Surrogate-model predictions

1. Pm-3m FeNi3(111) on F-43m GaSb(110): surrogate r²SCAN+rVV10 (remark: this method failed a lab check: work of separation) work of separation per unit area 2.17 J m⁻²
2. hexagonal Tc(10-10)/cubic Si(111) stack: surrogate r²SCAN+rVV10 (remark: this method failed a lab check: work of separation) work of separation per unit area 3.83 J m⁻²
3. Pm-3m HoRh(110) on Fd-3m ZnAl2O4(110): surrogate r²SCAN+rVV10 (remark: this method failed a lab check: work of separation) work of separation per unit area 2.28 J m⁻²
4. fcc Pb(111)/orthorhombic YSi(001) stack: surrogate r²SCAN+rVV10 work of separation per unit area 1.3 J m⁻²
5. P6/mmm ScB2(0001) on P63/mmc YSF(0001): surrogate r²SCAN+rVV10 (remark: this method failed a lab check: work of separation) work of separation per unit area 1.42 J m⁻²
6. cubic ScPd3(111)/rhombohedral ZnSnF6(11-20) stack: surrogate r²SCAN+rVV10 (remark: this method failed a lab check: work of separation) work of separation per unit area 1.21 J m⁻²
7. rhombohedral PdCoO2(01-12)/orthorhombic BeSiN2(010) stack: surrogate r²SCAN+rVV10 (remark: this method failed a lab check: work of separation) work of separation per unit area 1.64 J m⁻²
8. I4/mmm TiAl3(112) on Pm-3m PdCu3(110): surrogate r²SCAN+rVV10 work of separation per unit area 3.73 J m⁻²